Q: What does ML-r2SCAN give for amorphous Co84Zr8Mg8 (remark: a learned potential made the glass)?
A: The mass per unit volume is 7.92 g/cm³.

Q: What does ML-r²SCAN+rVV10 give for a-Al₀.₈₁La₀.₁₆Ca₀.₀₃O₁.₄₈₅ (remark: a learned potential made the glass)?
A: The mass per unit volume is 3.80 g/cm³.

Task: estimate the ML-r²SCAN+rVV10 result for amorphous Si55Ge35B10 oxide (remark: a learned potential made the glass).
Answer: mass per unit volume 2.70 g/cm³

Task: estimate the ML-r²SCAN+rVV10 result for amorphous P50Te31Al19 oxide (remark: a learned potential made the glass).
Answer: mass per unit volume 3.68 g/cm³

Task: estimate the ML-r²SCAN+rVV10 result for a-Nb₀.₄₉Te₀.₄₂Si₀.₀₉O₂.₂₄₅ (remark: a learned potential made the glass).
Answer: mass per unit volume 4.67 g/cm³

Task: estimate the ML-r2SCAN result for B₂₈Co₆₇Si₅ amorphous alloy (remark: a learned potential made the glass).
Answer: mass per unit volume 7.89 g/cm³

Task: estimate the ML-r²SCAN+rVV10 result for amorphous B61Zn39 oxynitride with 44% N (remark: a learned potential made the glass).
Answer: mass per unit volume 3.37 g/cm³

Task: estimate the ML-r²SCAN+rVV10 result for a-Ga₀.₈B₀.₁₃Nb₀.₀₇O₁.₅₇ (remark: a learned potential made the glass).
Answer: mass per unit volume 4.80 g/cm³

Task: estimate the ML-r²SCAN+rVV10 result for amorphous Al61As29Bi10 oxide (remark: a learned potential made the glass).
Answer: mass per unit volume 4.24 g/cm³

Task: estimate the ML-r²SCAN+rVV10 result for amorphous Si46Ac28Y26 oxynitride with 62% N (remark: a learned potential made the glass).
Answer: mass per unit volume 4.93 g/cm³

Q: What does ML-r²SCAN+rVV10 give for a-Zr₀.₅Al₀.₄₅Hf₀.₀₅O₁.₇₇₅ (remark: a learned potential made the glass)?
A: The mass per unit volume is 4.87 g/cm³.

Task: estimate the ML-r²SCAN+rVV10 result for amorphous In77W23 oxide (remark: a learned potential made the glass).
Answer: mass per unit volume 6.96 g/cm³

Task: estimate the ML-r²SCAN+rVV10 result for a-As₁₅Ge₄₃Sb₂₀Te₂₂ (remark: a learned potential made the glass).
Answer: mass per unit volume 5.54 g/cm³

Q: What does ML-r²SCAN+rVV10 give for a-Ga₂₈Ge₃₅Se₃₇ (remark: a learned potential made the glass)?
A: The mass per unit volume is 5.00 g/cm³.

Q: What does ML-r²SCAN+rVV10 give for amorphous Ta46B27Zr27 oxide (remark: a learned potential made the glass)?
A: The mass per unit volume is 5.93 g/cm³.

Task: estimate the ML-r²SCAN+rVV10 result for a-Si₀.₄₈B₀.₄Zr₀.₁₂OxNy (N/(N+O) = 0.58) (remark: a learned potential made the glass).
Answer: mass per unit volume 2.91 g/cm³

Q: What does ML-r²SCAN+rVV10 give for a-Hf₀.₅₄Si₀.₂₅Mg₀.₁₆Al₀.₀₅O₁.₈₁₅ (remark: a learned potential made the glass)?
A: The mass per unit volume is 6.62 g/cm³.

Task: estimate the ML-r2SCAN result for Mo₇Ta₃₀Ti₅₇W₆ amorphous alloy (remark: a learned potential made the glass).
Answer: mass per unit volume 9.49 g/cm³

Task: estimate the ML-r²SCAN+rVV10 result for a-Sb₃₄Si₆₆ (remark: a learned potential made the glass).
Answer: mass per unit volume 4.25 g/cm³

Q: What does ML-r²SCAN+rVV10 give for amorphous La oxynitride with 65% N (remark: a learned potential made the glass)?
A: The mass per unit volume is 6.05 g/cm³.

Task: estimate the ML-r²SCAN+rVV10 result for a-Mg₀.₆₅Ta₀.₃₅OxNy (N/(N+O) = 0.16) (remark: a learned potential made the glass).
Answer: mass per unit volume 5.83 g/cm³

Task: estimate the ML-r2SCAN result for Co₉Fe₆₇P₂₄ amorphous alloy (remark: a learned potential made the glass).
Answer: mass per unit volume 7.15 g/cm³

Task: estimate the ML-r²SCAN+rVV10 result for a-Nb₀.₅₁Hf₀.₄₉O₂.₂₅₅ (remark: a learned potential made the glass).
Answer: mass per unit volume 6.55 g/cm³

Q: What does ML-r2SCAN give for Co₇₆Ta₁₁Ti₁₃ amorphous alloy (remark: a learned potential made the glass)?
A: The mass per unit volume is 9.62 g/cm³.